ML-DFT-r2SCAN gives Ti$_{3}$Ba on top of a-HfSiO$_{4}$ (remark: a learned potential made the glass; this method failed a lab check) a metal gate effective work function of 3.6 eV. ML-DFT-r2SCAN gives Sr$_{2}$Zn$_{2}$Si [C2/m, no. 12] a bulk modulus K of 39 GPa. ML-DFT-HSE06 predicts that Ra$_{7}$SrTa$_{32}$O$_{88}$ [P312, no. 149] has an estimated bandgap energy of 5.1 eV. ML-r²SCAN+rVV10 predicts that amorphous Sn60Y22Ca18 oxide (remark: a learned potential made the glass) has a mass density of 5.7 g/cm³. ML-DFT-r2SCAN predicts that Pd2Ga on In2AsP(001) has a γ$_{int}$ of 0.7 J/m². ML-r²SCAN+rVV10 with HSE06 band edges gives the single-layer α-In$_{2}$Se$_{3}$ (octahedral In down)/Pd(111) interface (remark: this method failed a lab check) a Φ$_{Bn}$ of -0.2 eV. ML-DFT-r2SCAN gives amorphous Si75Al25 oxynitride with 38% N (remark: a learned potential made the glass) an ε(0) of 6.6. ML-r²SCAN+rVV10 gives Pm-3m KZnF3(100) on P63/mmc BN(0001) (remark: this method failed a lab check) a W$_{sep}$ of 0.4 J/m². ML-r²SCAN+rVV10 with HSE06 band edges predicts that LaOBr(001) (matlockite structure) covered by Pt(111) has a Φ$_{Bn}$ of 2.3 eV. ML-DFT-r2SCAN predicts that GaPt on amorphous SiO2 (remark: a learned potential made the glass) has an unrelaxed W$_{sep}$ of 0.2 J/m². ML-DFT-r2SCAN gives the (010) surface of orthorhombic cerium plutonium nitride (Ce2PuN4) [Pbam, No. 55] a VBM depth below vacuum of 3.3 eV. ML-DFT-r2SCAN predicts that CsEu(CO$_{3}$)$_{2}$ [C2/c, no. 15] (remark: without LO-TO splitting) has a highest-frequency Γ mode without LO–TO splitting of 1484 cm^-1. ML-r²SCAN+U gives In$_{3}$SbAs$_{2}$Pd$_{3}$O$_{18}$ [P4$_{2}$nm, no. 102] (temp. 300 K) a lattice thermal conductivity κ$_{pure}$ of isotopically pure material of 11 W m⁻¹ K⁻¹. ML-r²SCAN+U gives ScAlNi$_{2}$As$_{2}$O$_{10}$ [P$\bar{3}$, no. 147] an electron effective mass m* of 1.8 m_0. ML-DFT-r2SCAN gives YIn$_{6}$Ga$_{2}$Pb$_{2}$I$_{8}$O$_{2}$ [C2/c, no. 15] an ε(0) of 26. ML-DFT-r2SCAN predicts that CsNaIn$_{2}$O$_{4}$ [P6$_{3}$cm, no. 185] has an electron effective mass m* of 0.3 m_0.